# Surrogate-model predictions for materials that may not exist

ML-RPBE run on rhombohedral HfThCl2 (R-3m, No. 166), (10-14) face finished: energy of carbon adsorption with the revised Perdew–Burke–Ernzerhof (RPBE) functional = 2.12 eV
ML-r²SCAN+rVV10 run on HfGe2Te8As2Se8 (P-3m1) (remark: without LO-TO splitting) finished: highest optical phonon frequency at Γ = 250 cm-1